# Predictions of a model fitted to DFT for possibly hypothetical materials (not first-principles results)

According to ML-DFT-HSE06, C₁₁H₂₀Cl₃NO₃ (P2₁) has an estimated Eg of 5.9 eV.
At the ML-DFT-HSE06 level, Sr₃CaTi₄As₄O₄ (P321) shows an estimated Eg of 0.2 eV.
According to ML-DFT-HSE06, KMgInClF₉ (R-3m) has an estimated Eg of 5.2 eV.
At the ML-DFT-HSE06 level, CuSr₂Te₃ (P-31m) shows an estimated Eg of 0.0 eV.